Estimates for ideal, clean interfaces

Calculations on Fm-3m Ni(110) on P6/mmm LaCu2(10-11) with estimated r2SCAN+rVV10 yield an interfacial work of separation of 3.4 J m-2.
Calculations on monoclinic NbTe2(10-1) covered by orthorhombic Pd7Se4(010) with estimated r2SCAN+rVV10 yield an interfacial work of separation of 0.9 J m-2.
With estimated r2SCAN+rVV10, we obtain for F-43m CdS(111)A on Pnma PbBr2(001) an interfacial work of separation of 0.4 J m-2.
Calculations on the Hf-terminated HfB2(0001) (aluminium diboride structure)/Rh(111) interface with estimated r2SCAN+rVV10 (remark: this method has passed no lab check, and failed one on pairs that react) yield an interfacial work of separation of 6.1 J m-2.
With estimated r2SCAN+rVV10, we obtain for tetragonal BaZrN2(001) covered by cubic SrTiO3(100) an interfacial work of separation of 1.4 J m-2.
Calculations on P-3m1 SrMg2Bi2(0001) on Fm-3m NaBr(100) with estimated r2SCAN+rVV10 yield an interfacial work of separation of 0.4 J m-2.
Calculations on rutile IrO2(101) covered by cubic Ni3Ge(110) with estimated r2SCAN+rVV10 yield an interfacial work of separation of 3.2 J m-2.
With estimated r2SCAN+rVV10, we obtain for I-4 Zr3Te(101) on R3m MoS2(0001) (remark: this method failed a lab check: work of separation) an interfacial work of separation of 1.1 J m-2.
With estimated r2SCAN+rVV10, we obtain for orthorhombic SrSnO3(001) covered by orthorhombic LaGaO3(001) an interfacial work of separation of 3 J m-2.
Calculations on tetragonal Hf2Ge(101) covered by cubic La(100) with estimated r2SCAN+rVV10 yield an interfacial work of separation of 2.3 J m-2.
With estimated r2SCAN+rVV10, we obtain for cubic Ir(111) covered by hexagonal ZrNi3(10-11) an interfacial work of separation of 4.8 J m-2.
With estimated r2SCAN+rVV10, we obtain for hexagonal TaB2(0001) covered by rhombohedral NiS(11-20) an interfacial work of separation of 3.9 J m-2.
Calculations on Rh(001) on Si-ended La2SiO5(010) (X1 oxyorthosilicate structure) with estimated r2SCAN+rVV10 (remark: this method failed a lab check: a work of adhesion's change between two substrates) yield an interfacial work of separation of 1.2 J m-2.
Calculations on bcc K(110) covered by hexagonal YGa2(11-20) with estimated r2SCAN+rVV10 yield an interfacial work of separation of 1 J m-2.
With estimated r2SCAN+rVV10, we obtain for rhombohedral BaNiF6(11-20) covered by body-centered tetragonal In(101) (remark: this method failed a lab check: work of separation) an interfacial work of separation of 1.9 J m-2.
With estimated r2SCAN+rVV10, we obtain for orthorhombic SrCaGe(001) covered by orthorhombic NiGe(101) (remark: this method failed a lab check: work of separation) an interfacial work of separation of 1.8 J m-2.
With estimated r2SCAN+rVV10, we obtain for monoclinic Ir4Si5(001) covered by orthorhombic ScGe2(010) an interfacial work of separation of 2.9 J m-2.
Calculations on Fm-3m NaI(100) on R-3m SnSb2Te4(0001) with estimated r2SCAN+rVV10 yield an interfacial work of separation of 0.2 J m-2.
With estimated r2SCAN+rVV10, we obtain for P63/mmc NbSe2(0001) on Fdd2 Y3Ge5(010) an interfacial work of separation of 1.1 J m-2.
With estimated r2SCAN+rVV10, we obtain for monoclinic NiPS3(001) covered by hexagonal Pt2Ge(11-21) (remark: this method failed a lab check: work of separation) an interfacial work of separation of 0.7 J m-2.
With estimated r2SCAN+rVV10, we obtain for spinel Mg2GeO4(111) covered by foordite SnNb2O6(100) an interfacial work of separation of 1.7 J m-2.
With estimated r2SCAN+rVV10, we obtain for hexagonal Mg(10-10) covered by cubic LaRu2(111) an interfacial work of separation of 1.9 J m-2.
With estimated r2SCAN+rVV10, we obtain for cubic NiAl(111) covered by orthorhombic Cu2GeTe3(121) an interfacial work of separation of 2.2 J m-2.
Calculations on Fm-3m Cu(100) on R-3 BaSnF6(11-20) with estimated r2SCAN+rVV10 (remark: this method failed a lab check: work of separation) yield an interfacial work of separation of 0.4 J m-2.
Calculations on Pm-3n V3Si(100) on F-43m Li2AgSb(100) with estimated r2SCAN+rVV10 (remark: this method failed a lab check: work of separation) yield an interfacial work of separation of 2.2 J m-2.
With estimated r2SCAN+rVV10, we obtain for 413 MAX phase AlTi4N3(0001) covered by hexagonal WC(10-10) an interfacial work of separation of 6.4 J m-2.
Calculations on Pm-3m LaMg(110) on Fm-3m NbN(100) with estimated r2SCAN+rVV10 yield an interfacial work of separation of 2.1 J m-2.
Calculations on tetragonal BaS3(100) covered by fcc Au(110) with estimated r2SCAN+rVV10 (remark: this method failed a lab check: work of separation) yield an interfacial work of separation of 0.9 J m-2.
Calculations on rhombohedral TlBiTe2(0001) covered by cubic C(111) with estimated r2SCAN+rVV10 yield an interfacial work of separation of 0.9 J m-2.
With estimated r2SCAN+rVV10, we obtain for the SiC(110) (zinc blende structure)/Sr(111) interface (remark: this method failed its lab check) an interfacial work of separation of 2 J m-2.
Calculations on monoclinic CuAl(001) covered by WC-type ZrTe(10-10) with estimated r2SCAN+rVV10 yield an interfacial work of separation of 1.1 J m-2.
Calculations on tetragonal SrMoO4(112) covered by cubic DyH2(110) with estimated r2SCAN+rVV10 (remark: this method failed a lab check: work of separation) yield an interfacial work of separation of 1.2 J m-2.